Estimates, from a fitted model

Columns: ML-estimated band gap [eV]; ML-estimated Young modulus [GPa]
Cd3H2SiSeO8 4.19 77
Sr2Sc0.8Rh0.2F7 4.82 86
NaYbP1.8As0.2O7 3.76 111
LuIn2.97Al0.03S6 1.44 70
Mn0.7Cu0.3Al2O4 3.09 222
Rb3AlAs2 1.25 20.5
ZnCu2SnSe2.1S1.9 1.27 71
Cd12Sn17(Ga4O29)2 3.22 164